Values estimated by a neural network (not simulated directly).

When GaAlS3 (space group I-43m) is calculated with ML-r2SCAN meta-GGA, the predicted band gap is 2.93 eV.
When orthorhombic MgNiCu₂Sb₂ (space group I2₁2₁2₁) is calculated with ML-r²SCAN+rVV10, the predicted band gap is 0.00 eV.